Machine-learning estimates, not calculations

When Lu on C's site next to Zn on C's site in 4H-SiC (P63mc) is calculated with estimated HSE06, the fixed-charge binding energy for Lu_C(+2) + Zn_C(+1) → Lu_C–Zn_C(+3) is 1.34 eV.